Values estimated by a neural network for possibly hypothetical materials.

AlCo2Ga2GePt2 (space group P-6m2, No. 187) by ML-DFT (r2SCAN) -> predicted band gap E_g 0.00 eV